Surrogate-model predictions for real and hypothetical materials.

Compound & Space group & Method & Estimated energy gap [eV] \\
\hline
Ba$_3$HfTi$_2$Cu$_5$O$_{12}$ & #12 & ML-HSE06 & 1.89 \\
Li$_4$Zn$_3$As$_2$S$_2$ & #49 & ML-HSE06+D3 & 1.93 \\
CeH2CP2O6 & C2/m, No. 12 & ML-HSE06 & 2.99 \\
ScIrS$_3$ & #148 & ML-HSE06 & 1.85 \\
perovskite InCoO$_3$ & #62 & ML-GW (G0W0 from r2SCAN) & 1.68 \\
YGdSe & #139 & ML-HSE06 & 0.00 \\
TaRh$_3$Ge$_2$ & #12 & ML-HSE06 & 0.00 \\
Na$_2$Ba(O$_2$)$_2$ & #12 & ML-HSE06 & 4.01 \\
LaHfO & #11 & ML-HSE06 & 0.00 \\
La$_4$Cu$_2$O & #139 & ML-HSE06 & 0.00 \\
LiCdAlS$_3$ & #8 & ML-HSE06 & 3.52 \\
LuAl$_3$O$_6$ & #129 & ML-DD-RSH-CAM with spin-orbit coupling & 7.53 \\
BaZn$_2$O$_3$ & #71 & ML-G0W0 with spin-orbit coupling & 3.51 \\
Ba3RhO5 & I4/mcm & ML-HSE06 & 1.56 \\
Ac2GaSbO7 & Imma & ML-HSE06 & 3.49 \\
Sr$_4$Zr$_3$O$_{10}$ & #139 & ML-GW (G0W0 from r2SCAN) & 5.51 \\
Sr$_3$MnO$_5$ & #140 & ML-HSE06 & 2.62 \\
Sr$_5$P$_6$WO$_{23}$ & #2 & ML-HSE06 & 3.40 \\
UTa$_3$Tl$_2$ZnIn$_3$O$_{12}$ & #225 & ML-HSE06 & 0.94 \\
TiP$_2$O$_7$ & #4 & ML-G0W0 with spin-orbit coupling & 5.65 \\
CsRbSrF4 & I4mm & ML-PBE0 & 8.13 \\
KCuThSe$_2$S & #63 & ML-HSE06 & 2.50 \\
Bi4IrRuRh2Se9 & P-31m & ML-HSE06 & 0.00 \\
SrCdO2 & No. 12 & ML-G0W0 with spin-orbit coupling & 3.18 \\
Al6Si5 & R-3c & ML-HSE06 & 0.69 \\
Cs$_2$Ge(SeO$_3$)$_2$ & #62 & ML-HSE06 & 4.95 \\
Co$_3$(SeO$_3$)$_2$Cl$_2$ & #2 & ML-HSE06 & 4.17 \\
Mg$_2$ScCuF$_9$ & #33 & ML-HSE06 & 5.04 \\
Cs2KSbCl6 & Fm-3m & ML-DD-r2SCANH with spin-orbit coupling & 5.40 \\
C10H8Au2O8Se2V2 & P-1 & ML-HSE06 & 2.61 \\
Sr$_2$Au$_2$As$_3$ & #36 & ML-HSE06 & 0.00 \\
In$_4$SnSe$_4$ & #205 & ML-HSEsol & 1.58 \\